ML estimates for possibly hypothetical materials (not simulated directly):

[ML-HSE06] Ba2Cu2SrF12 in P-1, (001) surface, from the bulk band edges: valence band maximum below the vacuum level = 9.09 eV
[ML-HSE06] (10-1) monoclinic K2RbPuNi5O13 surface in P21, from the bulk band edges: valence band maximum below the vacuum level = 5.69 eV
[ML-r²SCAN+U] KNiO2 in P212121, (001) surface, from the bulk band edges: valence band maximum below the vacuum level = 4.20 eV
[ML-r²SCAN] (110) triclinic Zr2Ta3Ag3Pb2O15 surface in P-1, from the bulk band edges: valence band maximum below the vacuum level = 5.60 eV
[ML-HSE06] (001) monoclinic SrAgTbTe3 surface in P21/m, from the bulk band edges (remark: 4f levels left out): valence band maximum below the vacuum level = 5.06 eV
[ML-HSE06] (010) orthorhombic NaNbO3 surface in Pna21, from the bulk band edges: valence band maximum below the vacuum level = 7.61 eV
[ML-r²SCAN] (100) triclinic GaNiO4 surface in P-1, from the bulk band edges: valence band maximum below the vacuum level = 6.91 eV
[ML-r²SCAN] Sr5Ca5Si16O42 in P212121, (102) surface, from the bulk band edges: valence band maximum below the vacuum level = 6.74 eV
[ML-r²SCAN+rVV10] (110) tetragonal B2TeSe2 surface in I41md, from the bulk band edges: valence band maximum below the vacuum level = 5.14 eV
[ML-r²SCAN+rVV10] (001) orthorhombic SrIn2Se4 surface in Pnma, from the bulk band edges: valence band maximum below the vacuum level = 5.98 eV
[ML-r²SCAN] (110) monoclinic Sr2HgUO6 surface in P21/c, from the bulk band edges: valence band maximum below the vacuum level = 5.34 eV
[ML-r²SCAN+U] Ca2CrNbS6 in P21/c, (10-1) surface, from the bulk band edges: valence band maximum below the vacuum level = 5.93 eV
[ML-HSE06] (100) laurionite-type Sr(OH)I surface, from the bulk band edges: valence band maximum below the vacuum level = 6.69 eV
[ML-r²SCAN] AgZn2GaS4 in I-42m, (101) surface, from the bulk band edges: valence band maximum below the vacuum level = 6.05 eV
[ML-r²SCAN+rVV10] Cs2HgSnTe4 in I-42m, (101) surface, from the bulk band edges: valence band maximum below the vacuum level = 4.50 eV
[ML-HSE06] (113) orthorhombic LaZn3As3 surface in Ama2, from the bulk band edges: valence band maximum below the vacuum level = 4.40 eV
[ML-HSE06] (102) tetragonal Ti3Pt4Bi4 surface in I-42m, from the bulk band edges: valence band maximum below the vacuum level = 4.47 eV
[ML-HSE06] (10-1) monoclinic MoS2F2 surface in P21/c, from the bulk band edges: valence band maximum below the vacuum level = 6.81 eV
[ML-r²SCAN] (100) orthorhombic CuZr2O5 surface in Cmmm, from the bulk band edges: valence band maximum below the vacuum level = 6.17 eV
[ML-r²SCAN] (10-1) triclinic C14H11N3O2S surface in P-1, from the bulk band edges: valence band maximum below the vacuum level = 5.36 eV
[ML-r²SCAN+U] Ca2GaMoO6 in P21/c, (100) surface, from the bulk band edges: valence band maximum below the vacuum level = 4.66 eV
[ML-HSE06] (001) tetragonal Rb2CaCl4 surface in I4/mmm, from the bulk band edges: valence band maximum below the vacuum level = 7.25 eV
[ML-r²SCAN] (111) triclinic KRbTi2Ga2O8 surface in P-1, from the bulk band edges: valence band maximum below the vacuum level = 6.28 eV
[ML-HSE06] (211) tetragonal SO2 surface in P41212, from the bulk band edges: valence band maximum below the vacuum level = 8.65 eV
[ML-r²SCAN] (100) orthorhombic Gd2HfO5 surface in Cmcm, from the bulk band edges: valence band maximum below the vacuum level = 5.43 eV
[ML-r²SCAN+U] (10-2) monoclinic SrCo7F16 surface in C2, from the bulk band edges: valence band maximum below the vacuum level = 6.74 eV
[ML-HSE06] (201) Nowotny chimney-ladder Tc4Si7 surface, from the bulk band edges: valence band maximum below the vacuum level = 4.75 eV
[ML-HSE06] Ho6WO12 in R-3, (11-20) surface, from the bulk band edges (remark: 4f levels left out): valence band maximum below the vacuum level = 5.07 eV
[ML-r²SCAN+rVV10] (101) monoclinic Sb2Cl7 surface in P21/m, from the bulk band edges: valence band maximum below the vacuum level = 7.54 eV
[ML-HSE06] (0001) rhombohedral CuRhS2 surface in R-3m, from the bulk band edges: valence band maximum below the vacuum level = 5.68 eV
[ML-HSE06] Ba2ZnF6 in Cmce, (001) surface, from the bulk band edges: valence band maximum below the vacuum level = 8.52 eV
[ML-HSE06] (11-20) rhombohedral AgCoCl3 surface in R-3c, from the bulk band edges: valence band maximum below the vacuum level = 7.62 eV